tetragonal In1 Pd6 Zr1 in P4/mmm, tetragonal / ML-r²SCAN (remark: probably metallic, and in good metals electrons carry most of the heat) / minimum lattice thermal conductivity 0.87 W m⁻¹ K⁻¹